Machine-learning estimates, not calculations

surrogate r2SCAN+rVV10 run on YbHg (100) grown on rhombohedral LaAlO3 (10-14) (remark: this method failed a lab check: work of separation) finished: work of separation = 1.53 J/m²
surrogate r2SCAN+rVV10 run on Fm-3m Ni(100) on Cmcm CsCuO(010) (remark: this method failed a lab check: work of separation) finished: work of separation = 0.58 J/m²
surrogate r2SCAN+rVV10 run on KI (110) grown on ZnSe (110) finished: work of separation = 0.26 J/m²
surrogate r2SCAN+rVV10 run on Cu (001)–YB2 (10−11) interface (remark: this method has passed no lab check, and failed one on pairs that react) finished: work of separation = 2.89 J/m²
surrogate r2SCAN+rVV10 run on Fm-3m Co2FeAl(111) on I4mm BaSrTi2O6(110) [perovskite (100)] (remark: this method failed a lab check: work of separation) finished: work of separation = 1.9 J/m²
surrogate r2SCAN+rVV10 run on AuSn (10-11) grown on NbC (100) finished: work of separation = 1.61 J/m²
surrogate r2SCAN+rVV10 run on ZrSi (001) grown on Cr3C2 (001) finished: work of separation = 3.71 J/m²
surrogate r2SCAN+rVV10 run on Cmcm ZrSi2(010) on Fd-3m LaNi2(111) finished: work of separation = 3.23 J/m²
surrogate r2SCAN+rVV10 run on K (111) grown on SrCl2 (111) (remark: this method failed a lab check: work of separation) finished: work of separation = 0.21 J/m²
surrogate r2SCAN+rVV10 run on ErSb (100) grown on Zr2InN (0001) finished: work of separation = 2.44 J/m²
surrogate r2SCAN+rVV10 run on W2C (111) grown on tetragonal MoO2 (001) finished: work of separation = 2.96 J/m²
surrogate r2SCAN+rVV10 run on Mg (0001) grown on ZnAl2Se4 (100) (remark: this method failed a lab check: work of separation) finished: work of separation = 0.52 J/m²
surrogate r2SCAN+rVV10 run on hexagonal GaN (0001)A grown on MgI2 (0001) finished: work of separation = 0.17 J/m²
surrogate r2SCAN+rVV10 run on Mo2C (101) grown on CsCuO (010) (remark: this method failed a lab check: work of separation) finished: work of separation = 1.28 J/m²
surrogate r2SCAN+rVV10 run on Ta (110) grown on PtGe (001) finished: work of separation = 3.86 J/m²
surrogate r2SCAN+rVV10 run on Mo5Si3 (100) grown on K2SnCl6 (100) (remark: this method failed a lab check: work of separation) finished: work of separation = 1.24 J/m²
surrogate r2SCAN+rVV10 run on TaO2 (101) grown on Ru4Si3 (010) finished: work of separation = 2.41 J/m²
surrogate r2SCAN+rVV10 run on Al (110) grown on BaSiO3 (001) (remark: this method failed a lab check: work of separation) finished: work of separation = 0.81 J/m²
surrogate r2SCAN+rVV10 run on Ge (110) grown on trigonal SiO2 (10-11) finished: work of separation = 1.81 J/m²
surrogate r2SCAN+rVV10 run on Nb (110) grown on KN3 (112) (remark: this method failed a lab check: work of separation) finished: work of separation = 0.78 J/m²
surrogate r2SCAN+rVV10 run on Ta (100) grown on PtIn2 (111) finished: work of separation = 3.15 J/m²
surrogate r2SCAN+rVV10 run on TbHg (111) grown on Ba3Nb2O8 (0001) (remark: this method failed a lab check: work of separation) finished: work of separation = 1.08 J/m²
surrogate r2SCAN+rVV10 run on Ni2In3 (0001) grown on Ti5Te4 (100) finished: work of separation = 1.05 J/m²
surrogate r2SCAN+rVV10 run on Ce (001)–HfGeO4 (001) interface (remark: this method failed a lab check: a work of adhesion's change between two substrates) finished: work of separation = 2.89 J/m²
surrogate r2SCAN+rVV10 run on YPt3 (100) grown on In (101) finished: work of separation = 3.34 J/m²
surrogate r2SCAN+rVV10 run on P-62m Pd2Si(0001) on P213 RhSi(111) finished: work of separation = 4.06 J/m²
surrogate r2SCAN+rVV10 run on Pd7Se4 (010) grown on Ir3Si (001) finished: work of separation = 2.95 J/m²
surrogate r2SCAN+rVV10 run on AgCuS (010) grown on Na2O (110) finished: work of separation = 0.76 J/m²
surrogate r2SCAN+rVV10 run on Zr(0001) on SnO(001) (litharge structure) (remark: this method failed a lab check: a work of adhesion's change between two substrates) finished: work of separation = 1.53 J/m²
surrogate r2SCAN+rVV10 run on ZrNi3 (10-10) grown on Ge2ON2 (100) (remark: this method failed a lab check: work of separation) finished: work of separation = 3.25 J/m²
surrogate r2SCAN+rVV10 run on hexagonal NbN (10-12) grown on TaN (11-20) [P-62m] finished: work of separation = 3.96 J/m²
surrogate r2SCAN+rVV10 run on Gd3BiO3 (20-1) grown on YSF (0001) finished: work of separation = 1.62 J/m²